compound  symmetry  method  remark  result
MgAu on diamond(001)  -  ML-DFT-r2SCAN  -  interface energy 4.42 J/m²
BaCdMg2Te4  Pca21, no. 29  ML-r²SCAN+rVV10  -  estimated band gap 2.13 eV
amorphous Ba51Si42Zr7 oxide  -  ML-r²SCAN+rVV10  a learned potential made the glass  density 4.46 g/cm³
MgCd2Se3  Imm2  ML-GW (G0W0@r²SCAN)  -  estimated band gap 2.63 eV